Surrogate-model predictions for known or invented materials (not calculations)

Task: estimate the ML-r²SCAN result for paired Ba-on-Ag and Ag-on-Ba antisites in Ag2BaF8 [#82] (charge: 0).
Answer: E_f (close antisite pair) 2.78 eV